# Neural-network predictions for materials that may not exist (not calculations)

ML-r2SCAN+rVV10 with HSE06 band edges run on Au(111) deposited on spinel-type MgGa₂O₄(001) finished: Schottky barrier Φ_n = 2.26 eV
ML-r2SCAN+rVV10 with HSE06 band edges run on Rh(001) deposited on fluorite-type CdF₂(110) finished: Schottky barrier Φ_n = 0.87 eV
ML-r2SCAN+rVV10 with HSE06 band edges run on Cr(110) on ZnGa2O4(001) (spinel structure) finished: Schottky barrier Φ_n = 0.48 eV
ML-r2SCAN+rVV10 with HSE06 band edges run on CoAl(110) deposited on rock salt-type SrO(110) finished: Schottky barrier Φ_n = 1.53 eV
ML-r2SCAN+rVV10 with HSE06 band edges run on Ag(001) deposited on rock salt-type ScN(001) finished: Schottky barrier Φ_n = -0.10 eV
ML-r2SCAN+rVV10 with HSE06 band edges run on Pd(001) deposited on zircon-type ZrSiO₄(100) finished: Schottky barrier Φ_n = 2.55 eV
ML-r2SCAN+rVV10 with HSE06 band edges run on Ir(111) deposited on scheelite-type LiYF₄(101) finished: Schottky barrier Φ_n = 5.00 eV
ML-r2SCAN+rVV10 with HSE06 band edges run on CuAu(101) on ZrO2(001) (tetragonal zirconia structure) finished: Schottky barrier Φ_n = 1.33 eV